A fitted model's guesses for possibly hypothetical materials:

We ran ML-RPBE on the SnTiO₄(102) surface (space group Pbcn, No. 60) and found that its adsorption energy of O by RPBE is 2.94 eV.
When the Zn₃Fe₅(0001) surface (space group P6₃/mcm, No. 193) is calculated with ML-r²SCAN, the surface energy is 1.69 J/m2.
When Cu(001) bonded to CaTiO₃(100) is calculated with ML-r²SCAN+rVV10 (remark: this method failed a lab check), the work of separation is 1.05 J/m².
We ran ML-GGA-PBEsol on the AuSr₃N(221) surface (space group Pm3̄m, No. 221) and found that its work function is 2.55 eV.